Moreover, K2IrO3 has an ML-estimated forbidden gap of 0.42 electron volts.
ZrTi3 / ML-estimated elastic constant C11 / 141 GPa